{"formula": "ZnVO3", "sg": "Cmcm, no. 63", "case": "(010) facet, from the bulk band edges", "xc": "ML-HSE06", "ionisation energy [eV]": 7.8}
{"formula": "NaClF", "sg": "I4/mmm, no. 139", "case": "(110) facet, from the bulk band edges", "xc": "ML-r2SCAN+rVV10", "ionisation energy [eV]": 6.9}
{"formula": "YSnF7", "sg": "P21, no. 4", "case": "(10-1) facet, from the bulk band edges", "xc": "ML-HSE06", "ionisation energy [eV]": 11.9}
{"formula": "ordered Na2Mg0.5Hg0.5F4", "sg": "F-43m, no. 216", "case": "(210) facet, from the bulk band edges", "xc": "ML-r²SCAN", "ionisation energy [eV]": 6.9}
{"formula": "B3 strontium telluride", "case": "(110) facet, from the bulk band edges", "xc": "ML-r²SCAN", "ionisation energy [eV]": 5.4}
{"formula": "Sr2InGeSb", "sg": "P21/m, no. 11", "case": "(100) facet, from the bulk band edges", "xc": "ML-r2SCAN+rVV10", "ionisation energy [eV]": 3.3}
{"formula": "UCo2O6", "sg": "P21/c, no. 14", "case": "(10-1) facet, from the bulk band edges", "xc": "ML-HSE06", "ionisation energy [eV]": 8.1}
{"formula": "gadolinium pyrosilicate (Gd2Si2O7)", "sg": "P21/m, no. 11", "case": "(001) facet, from the bulk band edges", "xc": "ML-r²SCAN", "ionisation energy [eV]": 7.2}
{"formula": "Sr3Y4O9", "sg": "R3, no. 146", "case": "(3-1-21) facet, from the bulk band edges", "xc": "ML-r²SCAN", "ionisation energy [eV]": 4.5}
{"formula": "Cs4NaAgBi2", "sg": "C2/m, no. 12", "case": "(001) facet, from the bulk band edges", "xc": "ML-HSE06", "ionisation energy [eV]": 2.2}
{"formula": "Si3Ag8Te7S4", "sg": "Cmc21, no. 36", "case": "(100) facet, from the bulk band edges", "xc": "ML-HSE06", "ionisation energy [eV]": 5.4}
{"formula": "Co2As2O5", "sg": "P-1, no. 2", "case": "(10-1) facet, from the bulk band edges", "xc": "ML-r²SCAN", "ionisation energy [eV]": 5.4}